{"formula": "WB2 contact on 6H-SiC (000-1)", "xc": "ML-r2SCAN with HSE06 band edges", "remark": "this method failed a lab check", "n-SBH [eV]": 0.4}
{"formula": "TiPt8 on Si(111)", "xc": "ML-r2SCAN with HSE06 band edges", "remark": "this method failed a lab check", "n-SBH [eV]": 0.7}
{"formula": "NbRh3 contact on 6H-SiC (0001)", "xc": "ML-r2SCAN with HSE06 band edges", "remark": "this method failed a lab check", "n-SBH [eV]": 1.5}
{"formula": "NbH2 on ZnS(001)", "xc": "ML-r2SCAN with HSE06 band edges", "remark": "this method failed a lab check", "n-SBH [eV]": 1.2}